compound  symmetry  method  remark  result
GdSeTa  #189  ML-GGA-PBEsol  -  resistivity at 300 K 78 μΩ cm
CuPd(110) on TaN-ended Ta2N(10−11) (ε-Fe2N structure)  -  ML-r²SCAN+rVV10  this method failed a lab check  work of separation 3.0 J/m²